Output of a DFT surrogate for real and hypothetical materials (not simulated directly).

Crystal; Symmetry; System; Functional; Ionization energy of the deepest defect level, measured from the nearer band edge [eV]
tetragonal ZnBe3Te4; I-42m; chlorine interstitial; ML-r2SCAN, against HSE06's band edges; 0.92